Ca5TiN4F2 (Amm2) / ML-DFT (r2SCAN) / mean electron effective mass 0.6 m_e
KSbO2 (Pbcm), at 300 K / ML-DFT (r2SCAN) / isotopically pure lattice thermal conductivity 2.3 W/(m K)
Cu(110)–single-layer WS₂ interface / ML-r²SCAN+rVV10 / unrelaxed work of separation 1.0 J/m²
Sm₂SiO₄Se (Cm) / ML-DFT (r2SCAN) / hole mass 1.1 m_e
H-phase Ti₂AlN(0001)/trigonal SrZn₂P₂(0001) junction / ML-r²SCAN+rVV10 (remark: this method failed a lab check) / work of separation 2.9 J/m²
CaMgB₁₄ (Imma), missing Mg atom (V_Mg) / ML-r²SCAN with HSE06 band edges (remark: further charges may be stable) / transition level above valence band (+1/0) 0.7 eV
SrSn0.25Ti0.75O3/KTaO3 on SrZrO3(001) / an ML model of a dielectric-dependent hybrid+SOC (remark: this method failed a lab check) / hole barrier from the first layer into the second 0.1 eV
CuAuAs (P4̄) / ML-DFT (r2SCAN) / estimated band gap 0.0 eV
Sr₀.₅Pb₀.₅Zr₀.₅Sn₀.₅O₃–SrSnO₃ heterointerface, coherently strained to (001)-oriented Ba₀.₅Pb₀.₅SnO₃ / an ML model of a dielectric-dependent hybrid+SOC (remark: this method failed a lab check) / hole barrier from the first layer into the second 1.1 eV
LaPO4 (I41/amd) / ML-DFT (r2SCAN) / bulk modulus 128 GPa
CaMg2PF (I4mm) / ML-DFT (r2SCAN) / plasma frequency 3.0 eV
BaPt₂S₃ (P4₁2₁2), substitutional Br impurity at the S site (Br_S), Δμ at the growth limit of lowest defect ΔH_f / ML-r²SCAN with HSE06 band edges (remark: further charges may be stable) / formation energy with Fermi level in mid gap 1.9 eV
BL PbS / ML-r²SCAN+rVV10 (remark: this method failed a lab check) / work of separation 0.39 J/m²
Rb₂PaNpO₆ (100) (P4/mmm) / ML-DFT (r2SCAN) / ionization energy 3.0 eV
Zr₃AlC₂ (P6₃/mmc) / ML-DFT (r2SCAN) / bulk modulus 149 GPa
YGaMoO₆ (Pc), vacancy-mediated O self-diffusion, ion charge: -2, path: the easiest / ML-r²SCAN on a learned potential's paths / migration barrier 0.8 eV